Estimated by a model fitted to DFT

Within surrogate r²SCAN+rVV10, P3121 GaAsO4(0001) on R-3c AlF3(0001) is found to have a W_sep of 1.2 J m⁻².
a film of Cu(111) [Fm3̄m] on Ar(111) [Fm3̄m] was studied in surrogate r²SCAN+rVV10 (remark: this method failed a lab check: work of separation), where its W_sep equals 0.2 J m⁻².
Fm-3m CoSi2(110) on Fm-3m PbSe(110) was studied in surrogate r²SCAN+rVV10 (remark: this method failed a lab check: work of separation), where its W_sep equals 1.2 J m⁻².
Within surrogate r²SCAN+rVV10, a film of PrOCl(001) [P4/nmm] on KO(010) [Cmce] is found to have a W_sep of 0.2 J m⁻².
Imm2 Cu2GeTe3(101) on Fd-3m Bi2Ir2O7(111) was studied in surrogate r²SCAN+rVV10, where its W_sep equals 1.5 J m⁻².
Fd-3m Si(100) on Fm-3m SnTe(110) was studied in surrogate r²SCAN+rVV10, where its W_sep equals 1.1 J m⁻².
a film of NbAs(001) [I4₁md] on ZrSi(010) [Cmcm] was studied in surrogate r²SCAN+rVV10, where its W_sep equals 4.1 J m⁻².
a film of PdGe(101) [Pnma] on W(100) [Im3̄m] was studied in surrogate r²SCAN+rVV10, where its W_sep equals 4.3 J m⁻².
Cmcm Hf3AlN(001) on P6/mmm AlB2(10-11) was studied in surrogate r²SCAN+rVV10, where its W_sep equals 3.3 J m⁻².
Within surrogate r²SCAN+rVV10, a film of IrGe₄(101̄0) [P3₁21] on KMgF₃(100) [Pm3̄m] (remark: this method failed a lab check: work of separation) is found to have a W_sep of 0.3 J m⁻².
a film of Rh(100) [Fm3̄m] on VRh₃(111) [Pm3̄m] was studied in surrogate r²SCAN+rVV10, where its W_sep equals 5.1 J m⁻².
a film of Os(101̄1) [P6₃/mmc] on SrSi₆N₈(010) [Imm2] was studied in surrogate r²SCAN+rVV10 (remark: this method failed a lab check: work of separation), where its W_sep equals 2.9 J m⁻².
Within surrogate r²SCAN+rVV10, the Ti₂N(110) (anti-rutile structure)/Au(111) interface (remark: this method has passed no lab check, and failed one on pairs that react) is found to have a W_sep of 3.3 J m⁻².
Within surrogate r²SCAN+rVV10, a film of PaAs₂(001) [P4/nmm] on Zr₅Te₄(110) [I4/m] is found to have a W_sep of 1.1 J m⁻².
the BeO(112̄0) (wurtzite structure)/Mg(0001) interface was studied in surrogate r²SCAN+rVV10 (remark: this method failed a lab check: a work of adhesion's change between two substrates), where its W_sep equals 0.3 J m⁻².
Within surrogate r²SCAN+rVV10, a film of Mo₃Ge(111) [Pm3̄n] on CoGa(110) [Pm3̄m] is found to have a W_sep of 3.7 J m⁻².
Within surrogate r²SCAN+rVV10, P-43n Ag3PO4(100) on Pca21 PtGeSe(010) is found to have a W_sep of 1.2 J m⁻².
Within surrogate r²SCAN+rVV10, a film of Ti₃Al(0001) [P6₃/mmc] on Zr₃AlN(001) [Cmcm] is found to have a W_sep of 3.4 J m⁻².
Within surrogate r²SCAN+rVV10, a film of In(001) [I4/mmm] on Nb₅N₆(101̄0) [P6₃/mcm] is found to have a W_sep of 2.1 J m⁻².
P21/m Bi2In4S9(100) on Pm-3m SrTiO3(100) was studied in surrogate r²SCAN+rVV10, where its W_sep equals 0.5 J m⁻².
Within surrogate r²SCAN+rVV10, a film of Ir(100) [Fm3̄m] on ZrO₂(100) [P4₂/nmc] (remark: this method failed a lab check: work of separation) is found to have a W_sep of 1.8 J m⁻².
Within surrogate r²SCAN+rVV10, a film of NdGa₂(0001) [P6/mmm] on LaRh₂(110) [Fd3̄m] is found to have a W_sep of 3.4 J m⁻².
Within surrogate r²SCAN+rVV10, the Sb₂O₃(100) (valentinite structure)/Tl(0001) interface (remark: this method failed a lab check: a work of adhesion's change between two substrates) is found to have a W_sep of 0.2 J m⁻².
Within surrogate r²SCAN+rVV10, I-42m V3S(110) on Cmcm Pd3S(001) is found to have a W_sep of 2.9 J m⁻².